Estimates, from a fitted model

# ML-estimated atomic volume Ω [Å³ per atom]; ML-estimated formation enthalpy [eV/atom]
CaO3Se, 14.19 -2.12
MnPd2 intermetallic, 14.94 -0.35
monoclinic B3F16Li3N2 (P21), 11.93 -2.43
potassium sodium rhenium oxide K3NaRe2O9, 16.27 -1.98
K3Ba2B6O12F, 13.66 -2.86
manganese tungsten nitride Mn2W2N, 11.84 -0.21
DyAgS2, 22.5 -1.52
iron zirconium germanide Fe4Zr7Ge8, 16.64 -0.73
Br5F3H5NNb, 18.26 -1.17
BaSO4·2H2O, 11.44 -1.75
SrH6C2Cl8O4, 17.69 -1.17
monoclinic Al3B14Ni27 (P21/m), 9.30 -0.36
potassium thulium molybdenum oxide KTmMo2O8, 14.85 -2.53
lutetium manganese oxide LuMn4O8, 10.57 -2.39
tetragonal Ba2SSb2Sr2 (I4/mmm), 36.1 -1.51
C2CoINa3O6, 15.09 -1.69